Surrogate-model predictions

According to ML-r2SCAN+rVV10, orthorhombic LaRh(010) with a fcc Pt(111) overlayer has a work of separation (WoS) of 3.42 J m-2.
According to ML-r2SCAN+rVV10, Fe(110) on NaCl(001) (rock salt structure) (remark: this method failed a lab check: a work of adhesion's change between two substrates) has an interfacial cleavage energy of 0.48 J m-2.
At the ML-r2SCAN+rVV10 level, P63/mmc Be(10-11) on P63/mcm Sc5Si3(0001) shows a work of separation (WoS) of 2.56 J m-2.
According to ML-r2SCAN+rVV10, rhombohedral ScBO3(10-11) with a cubic BP(110) overlayer has a work of separation (WoS) of 0.42 J m-2.
At the ML-r2SCAN+rVV10 level, CsCl-type NdHg(110) with a tetragonal Ba2Nb5O9(001) overlayer shows a work of separation (WoS) of 1.72 J m-2.
At the ML-r2SCAN+rVV10 level, cubic LaZn(110) with an orthorhombic Fe3C(010) overlayer shows a work of separation (WoS) of 2.64 J m-2.
According to ML-r2SCAN+rVV10, orthorhombic Sr3As4(010) with a tetragonal YSi2(101) overlayer (remark: this method failed a lab check: work of separation) has a work of separation (WoS) of 1.17 J m-2.
At the ML-r2SCAN+rVV10 level, C2/m Nb2Se(001) on Im-3m Li(110) shows a work of separation (WoS) of 1.24 J m-2.
According to ML-r2SCAN+rVV10, cubic BaZrO3(110) with a cubic MgRh2O4(110) overlayer has a work of separation (WoS) of 2.98 J m-2.
At the ML-r2SCAN+rVV10 level, R-3c LaCuO3(10-14) on Fm-3m NbN(100) shows a work of separation (WoS) of 4.66 J m-2.
According to ML-r2SCAN+rVV10, Im-3m Na(110) on Pm-3m LiTl(110) has a work of separation (WoS) of 0.78 J m-2.
At the ML-r2SCAN+rVV10 level, monoclinic Ag2SiS3(001) with a cubic CdTe(110) overlayer shows a work of separation (WoS) of 0.32 J m-2.
According to ML-r2SCAN+rVV10, cubic Na2S(111) with a cubic GaAs(110) overlayer has a work of separation (WoS) of 0.32 J m-2.
According to ML-r2SCAN+rVV10, tetragonal TlInSe2(211) with a chalcopyrite MgGeP2(101) overlayer has a work of separation (WoS) of 0.73 J m-2.
At the ML-r2SCAN+rVV10 level, P-31c Ti6O(0001) on Pm-3m TbZn(100) shows a work of separation (WoS) of 3.41 J m-2.
According to ML-r2SCAN+rVV10, Pm-3m FeRh(110) on Fm-3m Cu(100) has a work of separation (WoS) of 3.95 J m-2.
At the ML-r2SCAN+rVV10 level, Ba(110) on V-ended SrVO3(001) (cubic perovskite structure) (remark: this method has passed no lab check, and failed one on pairs that react) shows an interfacial cleavage energy of 2.14 J m-2.
At the ML-r2SCAN+rVV10 level, P63/mmc WB2(0001) on R-3m NaYS2(0001) (remark: this method failed a lab check: work of separation) shows a work of separation (WoS) of 0.48 J m-2.
At the ML-r2SCAN+rVV10 level, stannite Cu2CdGeTe4(001) with a cubic RbH(100) overlayer shows a work of separation (WoS) of 0.73 J m-2.
According to ML-r2SCAN+rVV10, Pm-3m MgPd(110) on Im-3m Cs(110) has a work of separation (WoS) of 0.77 J m-2.
According to ML-r2SCAN+rVV10, Pm-3m ScAl3(111) on P42/ncm AuBr(001) (remark: this method failed a lab check: work of separation) has a work of separation (WoS) of 0.54 J m-2.
According to ML-r2SCAN+rVV10, cubic TbHg(100) with an orthorhombic Pd3S(001) overlayer has a work of separation (WoS) of 4.01 J m-2.
At the ML-r2SCAN+rVV10 level, Immm Nb3B4(001) on Fd-3m NdPt2(110) shows a work of separation (WoS) of 3.81 J m-2.
At the ML-r2SCAN+rVV10 level, Pm-3m ThRh3(111) on P63/mmc Nb2GaC(0001) shows a work of separation (WoS) of 4.61 J m-2.